Estimated by a model fitted to DFT

[surrogate r2SCAN+rVV10] cubic Co2MnSi(110) on top of tetragonal W5Si3(110): work of separation (WoS) = 4.11 J m⁻²